# ML estimates for possibly hypothetical materials (not calculations)

[ML-r2SCAN with HSE06 band edges] Au3SnP7 [P21/m, no. 11], O substitutional on P (O_P) (remark: further charges may be stable): (0/-) defect level above the top of the valence band = 0.3 eV
[ML-r2SCAN, quasi-harmonic to first order] YPtSn2 [Cmcm, no. 63]: direction-averaged linear expansion coefficient αL(300 K) computed with the r2SCAN functional = 13 ppm/K
[ML-r2SCAN+rVV10] HSnON [Pca21] (remark: without LO-TO splitting): ω_max(Γ) = 3288 cm^-1
[ML-r²SCAN] K2SrTiO4 [Pmn21, no. 31]: hole effective mass = 7 m_e
[ML-r2SCAN+rVV10 with HSE06 band edges] ordered ReSe0.5S1.5 [Imm2, no. 44], H interstitial (H_i), optimal growth conditions for forming the defect (remark: further charges may be stable): formation energy (EF = Eg/2) = 1.5 eV
[ML-r2SCAN+rVV10] IrSbSe4 [P21/m, no. 11]: unscreened plasma frequency = 1.1 eV
[ML-r2SCAN+rVV10 with HSE06 band edges] Re(0001)/rutile-structured SiO2(100) stack: electron injection barrier = 2.9 eV
[ML-r2SCAN+rVV10] glassy Ge–Sb–Te–Se (11 at.% Ge, 26 at.% Sb, 5 at.% Te and 58 at.% Se) (remark: a learned potential made the glass): ΔE_form = -0.2 eV/atom
[ML-r²SCAN] Y5Ga3 [P63/mcm, no. 193]: direction-averaged coefficient of linear thermal expansion (CLTE) at room temperature = 12 ppm/K
[ML-r2SCAN+rVV10] glassy La0.64P0.36Ox (remark: a learned potential made the glass): E = 68 GPa
[ML-r2SCAN+rVV10] glassy Si–Sb–Te–Se (28 at.% Si, 42 at.% Sb, 26 at.% Te and 4 at.% Se) (remark: a learned potential made the glass): ΔE_form = 0.1 eV/atom
[ML-HSE06] MgMn2P2 [P-3m1, no. 164], P self-interstitial (P_i) (remark: further charges may be stable): (+/0) defect level above the top of the valence band = 0.6 eV
[ML-r2SCAN+rVV10] double-layer AgCSO3F3 (remark: this method failed a lab check): interfacial work of separation = 0.15 J m⁻²
[ML-r2SCAN+rVV10 with HSE06 band edges] MoSi2N4 monolayer/Al(110) interface (remark: this method failed a lab check): electron injection barrier = 0.2 eV
[ML-r2SCAN+rVV10] Ba2Sr4S5 [C2221, no. 20]: ΔHf = -2.3 eV/atom
[ML-HSE06] Bi2OS2 [P4/nmm, no. 129], Be substitutional on O (Be_O) (remark: further charges may be stable): (+/0) defect level above the top of the valence band = 1.1 eV